README: all listed values are machine-learned estimates of what the stated method would give and should not be cited as calculations or measurements. Some random noise has been added.

The estimated r²SCAN+rVV10 data give the relaxed work of adhesion for the Ag(001)/Ti-terminated Mn5Si3-structured Ti5Si3(0001) interface after the addition of an amount of nitrogen equivalent to 2/3 ML (remark: this method has passed no lab check, and failed one on pairs that react) as 1.0 J/m².
When an overlayer of Cu(111) on Sr-terminated cubic perovskite-structured SrMoO3(001) with sulfur at 3.8 atoms per nm² at the buried interface (remark: not checked against measurements) is treated with estimated DFT-r2SCAN, the interfacial work of separation is 1.2 J/m².
For Mo(110) in contact with ZrO2(210) (polar orthorhombic hafnia type) across an interface containing 2.6 atoms/nm² of fluorine (remark: this method failed a lab check: a work of adhesion's change between two substrates), the estimated r²SCAN+rVV10 relaxed separation work (lower of the values for leaving the impurity on the film or on the substrate) is 1.9 J/m².
Q: What is the estimated DFT-r2SCAN relaxed separation energy per unit area for the Au(001)-on-rutile-structured OsO2(110) interface carrying sulfur at 7.5 atoms per nm² (remark: not checked against measurements)? A: 0.7 J/m².
In estimated r²SCAN+rVV10, the relaxed work of separation (cost per unit area of detaching the film, with the impurity on the more favourable face) associated with B-terminated aluminium diboride-structured ScB2(11-21) coated with Sn(100), with 2.9 nitrogen atoms per square nanometre at the boundary (remark: this method has passed no lab check, and failed one on pairs that react) is 1.9 J/m².
Estimated r²SCAN+rVV10 | the Pd(111)/α-MoB-structured MoB(112) stack with silicon at 0.59 monolayer coverage between the layers (remark: this method has passed no lab check, and failed one on pairs that react) | relaxed work of separation (impurity left on the energetically preferred surface) | 2.4 J/m²
At the estimated r²SCAN+rVV10 level, the relaxed separation energy per unit area for an overlayer of Ga(010) on SiC(11-20) (4H type) with magnesium at a coverage of 1.88 ML at the buried interface (remark: this method failed its lab check) is 2.0 J/m².
Turning to the Pt3Sn(111)/V-terminated aluminium diboride-structured VB2(0001) interface after the addition of chlorine at 7.0 atoms per nm² (remark: not checked against measurements), the estimated DFT-r2SCAN relaxed work of adhesion amounts to about 0.1 J/m².
The estimated DFT-r2SCAN result for the work of separation after relaxation of an interface holding carbon at a coverage of 0.19 ML between Nb(110) and anti-rutile-structured Ti2N(111) (remark: not checked against measurements) is 3.6 J/m².
According to estimated r²SCAN+rVV10, the work of separation (relaxed, with the impurity staying on whichever surface gives the lower energy) for Cd(0001) in contact with lithium niobate-structured LiNbO3(11-20) across an interface containing carbon at a coverage of 0.45 ML (remark: this method failed a lab check: a work of adhesion's change between two substrates) equals about 0.3 J/m².
The value we adopt for the estimated DFT-r2SCAN work of separation (relaxed, with the impurity staying on whichever surface gives the lower energy) of TiN(001) in contact with β-YF3-structured YF3(010) across an interface containing a sheet density of 1.3e15 oxygen atoms per cm² (remark: not checked against measurements) is 0.22 J/m².
For the relaxed interfacial work of separation for CuAu(101) on Co2Si-structured Ni2Si(210) with chlorine at an areal density of 12.1 nm^-2 where the two meet (remark: not checked against measurements), the estimated DFT-r2SCAN value is about 1.4 J/m².
Within the estimated r²SCAN+rVV10 approximation, the work of adhesion (energy per area to part the interface into relaxed surfaces, leaving the impurity where the energy is lower) for Os(0001) deposited over 7.9 atoms of hydrogen per square nanometre on fluorite-structured CaF2(111) (remark: this method failed a lab check: a work of adhesion's change between two substrates) takes the value 0.53 J/m².
In the estimated r²SCAN+rVV10 description of the interface between Au(111) and BaO-terminated cubic perovskite-structured BaZrO3(001) containing an amount of boron equivalent to 0.46 ML (remark: this method failed a lab check: a work of adhesion's change between two substrates), the relaxed separation energy per unit area is 2.1 J/m².
Method: estimated r²SCAN+rVV10; property: work of separation; structure: the interface between Ag(001) and ζ-Fe2N-structured Mo2C(111) containing hydrogen at a coverage of 1.00 ML (remark: this method has passed no lab check, and failed one on pairs that react); value: 1.66 J/m².
What does estimated DFT-r2SCAN give for the relaxed adhesion energy (work per area to split the interface, minimized over which surface keeps the impurity) of a layer of Cu3Au(111) on a substrate of TiO2(110) (rutile type) with an amount of carbon equivalent to 2/3 ML sandwiched between them (remark: not checked against measurements)? 0.4 J/m².
